Estimates, from a fitted model

% Au3 Er1 Mg7 (space group R$\bar{3}$c): ML-estimated lattice parameter a = 9.71 Å

Correction: the ML-estimated a lattice parameter of P43 CrNdH3BrO7 is 5.827 Å.

Furthermore, Sr$_{0.995}$Eu$_{0.005}$H$_{0.13}$F$_{1.87}$ [Fm$\bar{3}$m] exhibits an ML-estimated unit-cell parameter a of 0.851 nm.

Q: What is the ML-estimated lattice constant a of V$_{0.9}$Pb$_{0.1}$O$_{2}$ [I4$_{1}$/amd]?
A: 6.7 angstroms.

Lab notebook, p. 12: Mg2 Si2 Sr1 (I4/mmm), ML-estimated lattice parameter a = 4.57 Angstrom

As2 Er1 Rb1 [P4/nmm] is characterized by an ML-estimated lattice constant a of 4.380 Angstrom.

One useful number: Mn1 Mo1 Si1 [P$\bar{6}$2m] has an ML-estimated in-plane lattice constant of 8.5 angstroms.

For the model, Zr0.7Hf0.3C0.82 (Fm-3m) gets an ML-estimated lattice constant a of 7.34 Å.